{"compound": "CuNb4Se8", "space_group": "P63/mcm", "method": "ML-r²SCAN+rVV10", "least unscreened plasma energy over polarisations [eV]": 1.34}
{"compound": "Sc₃CaSe₄", "space_group": "P4/mmm, no. 123", "method": "ML-r2SCAN meta-GGA", "least unscreened plasma energy over polarisations [eV]": 3.11}
{"compound": "Co₂Ga₂Al₃Ti₃Mg₃₀", "space_group": "P4̄m2, no. 115", "method": "ML-r2SCAN meta-GGA", "least unscreened plasma energy over polarisations [eV]": 2.46}
{"compound": "ZrCa", "space_group": "Pnma, no. 62", "method": "ML-r2SCAN meta-GGA", "least unscreened plasma energy over polarisations [eV]": 1.68}
{"compound": "Y2IrC", "space_group": "I-42d", "method": "ML-r2SCAN meta-GGA", "least unscreened plasma energy over polarisations [eV]": 2.18}
{"compound": "AlZn₃La₂Ge₄", "space_group": "P4̄m2, no. 115", "method": "ML-r2SCAN meta-GGA", "least unscreened plasma energy over polarisations [eV]": 1.98}
{"compound": "SnPd₁₄Cr", "space_group": "P4/mmm, no. 123", "method": "ML-r2SCAN meta-GGA", "least unscreened plasma energy over polarisations [eV]": 4.00}
{"compound": "Al₂HgAg₃", "space_group": "P6̄m2, no. 187", "method": "ML-r2SCAN meta-GGA", "least unscreened plasma energy over polarisations [eV]": 6.17}
{"compound": "Sn₄Co₄La₃", "space_group": "Immm, no. 71", "method": "ML-r2SCAN meta-GGA", "least unscreened plasma energy over polarisations [eV]": 1.60}
{"compound": "Au₆AlBa₂P", "space_group": "R3̄m, no. 166", "method": "ML-r2SCAN meta-GGA", "least unscreened plasma energy over polarisations [eV]": 2.86}
{"compound": "Sc4B2O", "space_group": "I4/mmm", "method": "ML-r2SCAN meta-GGA", "least unscreened plasma energy over polarisations [eV]": 1.54}
{"compound": "Fe₂₁Si₉Ni₁₀", "space_group": "P4/mmm, no. 123", "method": "ML-r2SCAN meta-GGA", "least unscreened plasma energy over polarisations [eV]": 2.99}